Machine-learning estimates, not calculations

R3m NiS(11-20) on P63/mmc WB2(10-12) / ML-estimated r2SCAN+rVV10 / interfacial work of separation 2.34 J/m²
Pnma Nb2C(201) on Pnnm CuSe2(010) / ML-estimated r2SCAN+rVV10 / interfacial work of separation 3.18 J/m²
Ti₂AlC(0001) on a Nb₂Se₉(010) substrate / ML-estimated r2SCAN+rVV10 (remark: this method failed a lab check: work of separation) / interfacial work of separation 3.63 J/m²
Si(110) on a RbErS₂(0001) substrate / ML-estimated r2SCAN+rVV10 / interfacial work of separation 0.27 J/m²
TiSe(101̄0) on an InTaO₄(111̄) substrate / ML-estimated r2SCAN+rVV10 (remark: this method failed a lab check: work of separation) / interfacial work of separation 1.52 J/m²
WSi₂(110) on a CdAs₂(100) substrate / ML-estimated r2SCAN+rVV10 (remark: this method failed a lab check: work of separation) / interfacial work of separation 1.68 J/m²
RuO₂(100) on a TaAs(001) substrate / ML-estimated r2SCAN+rVV10 / interfacial work of separation 4.67 J/m²
ThSe(100) on a PtGeSe(010) substrate / ML-estimated r2SCAN+rVV10 (remark: this method failed a lab check: work of separation) / interfacial work of separation 1.93 J/m²
P6/mmm NbB2(11-20) on Pbam Ti9Se2(100) / ML-estimated r2SCAN+rVV10 / interfacial work of separation 5.42 J/m²
Na₂HgO₂(110) on a HoAuSn(110) substrate / ML-estimated r2SCAN+rVV10 / interfacial work of separation 1.43 J/m²
Cu₂GeSe₃(010) on an InOF(100) substrate / ML-estimated r2SCAN+rVV10 / interfacial work of separation 0.83 J/m²
TiW(100) [bcc (100)] on a Rh(111) substrate / ML-estimated r2SCAN+rVV10 / interfacial work of separation 5.36 J/m²
CoSi₂(111) on a Pt(100) substrate / ML-estimated r2SCAN+rVV10 / interfacial work of separation 4.5 J/m²
P6/mmm TiB2(10-12) on Pmn21 Cu2ZnSiS4(010) / ML-estimated r2SCAN+rVV10 (remark: this method failed a lab check: work of separation) / interfacial work of separation 2.09 J/m²
Ca(110) on a SnWO₄(010) substrate / ML-estimated r2SCAN+rVV10 (remark: this method failed a lab check: work of separation) / interfacial work of separation 2.58 J/m²
ThGe(100) on a MgBe₂N₂(0001) substrate / ML-estimated r2SCAN+rVV10 (remark: this method failed a lab check: work of separation) / interfacial work of separation 0.68 J/m²
SrHg(111) on a Bi₂Se₃(0001) substrate / ML-estimated r2SCAN+rVV10 (remark: this method failed a lab check: work of separation) / interfacial work of separation 1.36 J/m²
Pm-3m FeNi3(100) on Fm-3m BaO(100) / ML-estimated r2SCAN+rVV10 (remark: this method failed a lab check: work of separation) / interfacial work of separation 0.69 J/m²
Pt₃Sn(111) deposited on WO₃(010) / ML-estimated r2SCAN+rVV10 (remark: this method failed a lab check: a work of adhesion's change between two substrates) / interfacial work of separation 0.56 J/m²
NbIr(101) on a Zr₅Te₄(110) substrate / ML-estimated r2SCAN+rVV10 / interfacial work of separation 2.05 J/m²
Pm-3m SrMg(100) on Pnma PtSi(100) / ML-estimated r2SCAN+rVV10 / interfacial work of separation 2.79 J/m²
Ba₂PbO₄(112) on an AgCu₂PS₄(010) substrate / ML-estimated r2SCAN+rVV10 / interfacial work of separation 0.74 J/m²
I4/mmm In(101) on Pm-3m RuAl(111) / ML-estimated r2SCAN+rVV10 / interfacial work of separation 3.57 J/m²
I4/mcm Hf2Ge(101) on P63/mmc Cr2AlC(10-10) / ML-estimated r2SCAN+rVV10 / interfacial work of separation 2.62 J/m²